SrSe2Te [P-421m], at 300 K | ML-r2SCAN+rVV10 | tunnelling percent of conductivity 16.0
MgNiFe4Te8 [C2/m], at 300 K | ML-r2SCAN+U | tunnelling percent of conductivity 8.0
Ca₃HfZrNp₃O₁₃ [P2₁], temperature: 300 K | ML-DFT-r2SCAN | tunnelling percent of conductivity 18.9
LiTlS2 [P3m1], at 300 K | ML-DFT-r2SCAN | tunnelling percent of conductivity 1.7
BaTa2F12 [P-1], at 300 K | ML-r2SCAN+rVV10 | tunnelling percent of conductivity 31.1
Mg₉TcAs₂Se₈O₈ [Pmn2₁], temperature: 300 K | ML-r2SCAN+U | tunnelling percent of conductivity 11.8
Sr₂SnO₂Se₂ [I4/mmm], temperature: 300 K | ML-DFT-r2SCAN | tunnelling percent of conductivity 3.7
NiGa2O4 [Imma], at 300 K | ML-r2SCAN+U | tunnelling percent of conductivity 1.2
strontium metaniobate [Pnma], temperature: 300 K | ML-DFT-r2SCAN | tunnelling percent of conductivity 15.6
Na₂PbCeSe₄ [P2/m], temperature: 300 K | ML-r2SCAN+rVV10 | tunnelling percent of conductivity 10.9
Mg₂In₂S₅ [P3̄m1], temperature: 300 K | ML-r2SCAN+rVV10 | tunnelling percent of conductivity 3.0
LaCdSbTe [R-3m], at 300 K | ML-r2SCAN+rVV10 | tunnelling percent of conductivity 4.8
Sr₂SiS₄ [Ama2], temperature: 300 K | ML-r2SCAN+rVV10 | tunnelling percent of conductivity 24.5
Ag₄UO₅ [P3̄], temperature: 300 K | ML-DFT-r2SCAN | tunnelling percent of conductivity 32.6
Ga₂Li₂OS₃ [Cm], temperature: 300 K | ML-DFT-r2SCAN | tunnelling percent of conductivity 1.6
LiBr [Fm-3m], at 300 K | ML-DFT-r2SCAN | tunnelling percent of conductivity 9.4
lithium orthotantalate [C2/m], temperature: 300 K | ML-DFT-r2SCAN | tunnelling percent of conductivity 21.8
BaLa2ZrO6 [P-1], at 300 K | ML-DFT-r2SCAN | tunnelling percent of conductivity 15.7
SrGeB₂S₆ [P1], temperature: 300 K | ML-DFT-r2SCAN | tunnelling percent of conductivity 5.9
SrCa3Hf4O12 [Pm], at 300 K | ML-DFT-r2SCAN | tunnelling percent of conductivity 16.9
LiSmP₄O₁₂ [C2/c], temperature: 300 K | ML-DFT-r2SCAN | tunnelling percent of conductivity 11.1
GdLuO3 [Pnma], at 300 K | ML-DFT-r2SCAN | tunnelling percent of conductivity 24.1
YbNO₄ [P2/c], temperature: 300 K | ML-DFT-r2SCAN | tunnelling percent of conductivity 9.1
Sr₂AlPO₆ [Fm3̄m], temperature: 300 K | ML-DFT-r2SCAN | tunnelling percent of conductivity 3.9